## W-Rh-Ga compound WRh₅Ga₄ (space group P4/mmm)
ML-r2SCAN meta-GGA results
estimated bandgap: 0.0 eV

## Ca₂TeS (space group R3m)
ML-r2SCAN+rVV10 results
estimated bandgap: 2.4 eV